Crystal, Symmetry, Case, Method, Ionization energy [eV]
ScInN₂, Fd3̄m, (111) surface plane, ML-DFT (r2SCAN), 4.2
Zn₅Sn₂Si₃N₁₀, P2₁, (001) surface plane, ML-DFT (r2SCAN), 5.5
Ca2SrSiO5, I4/mcm, (101) surface, ML-DFT (r2SCAN), 5.0
LaCu6WO11, P212121, (011) surface, ML-r2SCAN+U+rVV10, 5.9
B₂TeSe₂, Cc, (010) surface plane, ML-r2SCAN+rVV10, 5.3
C9H17NO3, P21, (100) surface, ML-DFT (r2SCAN), 5.4
scandium diiodide, P6₃/mmc, (0001) surface plane, ML-r2SCAN+D4, 3.9
Rb₂HgSnTe₄, Fddd, (011) surface plane, ML-r2SCAN+rVV10, 4.6